Q: What does ML-r²SCAN+rVV10 with HSE06 band edges give for P63/mmc V2AlC(0001) on I4/mmm Na4OI2(001), fit 2 (remark: this method failed a lab check)?
A: The hole Schottky barrier is 3.0 eV.

Task: estimate the ML-r²SCAN+rVV10 with HSE06 band edges result for Ge(110) [Fd-3m] with a NdSb(100) [Fm-3m] overlayer (remark: this method failed a lab check; 4f levels left out).
Answer: hole Schottky barrier 0.0 eV

Task: estimate the ML-r²SCAN+rVV10 with HSE06 band edges result for YScO3(100) [Pnma] with a NbIr(110) [P4/mmm] overlayer (remark: this method failed a lab check).
Answer: hole Schottky barrier 4.1 eV

Task: estimate the ML-r²SCAN+rVV10 with HSE06 band edges result for GaN(0001)A [P63mc] with a ScAs(100) [Fm-3m] overlayer (remark: this method failed a lab check).
Answer: hole Schottky barrier 2.2 eV

Q: What does ML-r²SCAN+rVV10 with HSE06 band edges give for RbLuS2(10-14) [R-3m] with an Au(111) [Fm-3m] overlayer (remark: this method failed a lab check)?
A: The hole Schottky barrier is 1.7 eV.

Task: estimate the ML-r²SCAN+rVV10 with HSE06 band edges result for TlSbTe2(10-14) [R-3m] with a Cr3C2(001) [Pnma] overlayer (remark: this method failed a lab check).
Answer: hole Schottky barrier 0.3 eV

Task: estimate the ML-r²SCAN+rVV10 with HSE06 band edges result for ScNbO4(110) [P2/c] with a TiN(100) [Fm-3m] overlayer (remark: this method failed a lab check).
Answer: hole Schottky barrier 4.5 eV

Q: What does ML-r²SCAN+rVV10 with HSE06 band edges give for Cu2CdGeSe4(103) [I-42m] with an YSi2(11-20) [P6/mmm] overlayer (remark: this method failed a lab check)?
A: The hole Schottky barrier is 0.7 eV.

Q: What does ML-r²SCAN+rVV10 with HSE06 band edges give for Fm-3m HfN(100) on C2/c SrGa4O7(100) (remark: this method failed a lab check)?
A: The hole Schottky barrier is 3.8 eV.

Task: estimate the ML-r²SCAN+rVV10 with HSE06 band edges result for P-6m2 WN(0001) on F-43m AlAs(100) (remark: this method failed a lab check).
Answer: hole Schottky barrier 1.0 eV

Task: estimate the ML-r²SCAN+rVV10 with HSE06 band edges result for Zn2SnO4(101) [Imma] [spinel (111)] with a PtGe(001) [Pnma] overlayer (remark: this method failed a lab check).
Answer: hole Schottky barrier 2.7 eV

Task: estimate the ML-r²SCAN+rVV10 with HSE06 band edges result for BeO(0001)A [P63mc] with an Ag(110) [Fm-3m] overlayer (remark: this method failed a lab check).
Answer: hole Schottky barrier 4.5 eV

Task: estimate the ML-r²SCAN+rVV10 with HSE06 band edges result for Li3P(10-10) [P63/mmc] with a Mo(110) [Im-3m] overlayer, fit 3 (remark: this method failed a lab check).
Answer: hole Schottky barrier 1.6 eV

Task: estimate the ML-r²SCAN+rVV10 with HSE06 band edges result for PbS(100) [Fm-3m] with a FeB(001) [Pnma] overlayer, fit 3 (remark: this method failed a lab check).
Answer: hole Schottky barrier 0.5 eV

Task: estimate the ML-r²SCAN+rVV10 with HSE06 band edges result for MgO(100) [Fm-3m] with a MgB2(0001) [P6/mmm] overlayer (remark: this method failed a lab check).
Answer: hole Schottky barrier 2.8 eV

Q: What does ML-r²SCAN+rVV10 with HSE06 band edges give for Bi2GeO5(100) [Cmc21] with a HfSi(110) [Pnma] overlayer (remark: this method failed a lab check)?
A: The hole Schottky barrier is 2.8 eV.

Q: What does ML-r²SCAN+rVV10 with HSE06 band edges give for ScAlCO(10-11) [R-3m] with a MoO2(10-1) [P21/c] overlayer (remark: this method failed a lab check)?
A: The hole Schottky barrier is 0.1 eV.

Task: estimate the ML-r²SCAN+rVV10 with HSE06 band edges result for MgO(100) [Fm-3m] with a Pb(110) [Fm-3m] overlayer (remark: this method failed a lab check).
Answer: hole Schottky barrier 3.1 eV

Q: What does ML-r²SCAN+rVV10 with HSE06 band edges give for Im-3m Nb(110) on P-4m2 InGaP2(100) [zincblende (110)] (remark: this method failed a lab check)?
A: The hole Schottky barrier is 1.1 eV.

Q: What does ML-r²SCAN+rVV10 with HSE06 band edges give for CaPtF6(01-12) [R-3] with a HfH2(101) [I4/mmm] overlayer (remark: this method failed a lab check)?
A: The hole Schottky barrier is 3.4 eV.

Task: estimate the ML-r²SCAN+rVV10 with HSE06 band edges result for InSb(110) [F-43m] with a PrMg2(100) [Fd-3m] overlayer (remark: this method failed a lab check; 4f levels left out).
Answer: hole Schottky barrier 0.3 eV

Q: What does ML-r²SCAN+rVV10 with HSE06 band edges give for LaSF(001) [P4/nmm] with a SrAg5(0001) [P6/mmm] overlayer (remark: this method failed a lab check)?
A: The hole Schottky barrier is 2.6 eV.

Task: estimate the ML-r²SCAN+rVV10 with HSE06 band edges result for AgGaS2(101) [I-42d] with a MoO2(100) [P42/mnm] overlayer (remark: this method failed a lab check).
Answer: hole Schottky barrier 0.7 eV

Task: estimate the ML-r²SCAN+rVV10 with HSE06 band edges result for SiO2(10-10) [P3221] with a NdSe(100) [Fm-3m] overlayer, fit 4 (remark: this method failed a lab check; 4f levels left out).
Answer: hole Schottky barrier 5.0 eV

Task: estimate the ML-r²SCAN+rVV10 with HSE06 band edges result for C2/c Pd5B2(100) on F-43m BP(110) (remark: this method failed a lab check).
Answer: hole Schottky barrier 0.6 eV

Q: What does ML-r²SCAN+rVV10 with HSE06 band edges give for Pm-3m ScPt(110) on Fdd2 TiP2S6(110) (remark: this method failed a lab check)?
A: The hole Schottky barrier is 1.9 eV.

Task: estimate the ML-r²SCAN+rVV10 with HSE06 band edges result for Fm-3m TaN(100) on F-43m TiPtGe(100) (remark: this method failed a lab check).
Answer: hole Schottky barrier 0.4 eV

Task: estimate the ML-r²SCAN+rVV10 with HSE06 band edges result for Pm-3m TbHg(110) on Pnma BaCl2(001) (remark: this method failed a lab check; 4f levels left out).
Answer: hole Schottky barrier 5.0 eV

Q: What does ML-r²SCAN+rVV10 with HSE06 band edges give for PbSb2O6(11-20) [P-31m] with a Ti2N(210) [P42/mnm] overlayer (remark: this method failed a lab check)?
A: The hole Schottky barrier is 2.8 eV.

Task: estimate the ML-r²SCAN+rVV10 with HSE06 band edges result for Fm-3m Ag(100) on I4/mmm K2UO4(001) (remark: this method failed a lab check).
Answer: hole Schottky barrier 2.1 eV

Q: What does ML-r²SCAN+rVV10 with HSE06 band edges give for HoOF(0001) [R-3m] with a W(100) [Pm-3n] overlayer, fit 2 (remark: this method failed a lab check; 4f levels left out)?
A: The hole Schottky barrier is 3.9 eV.

Task: estimate the ML-r²SCAN+rVV10 with HSE06 band edges result for P63/mmc Tc(0001) on P42/mnm TiO2(101) (remark: this method failed a lab check).
Answer: hole Schottky barrier 2.8 eV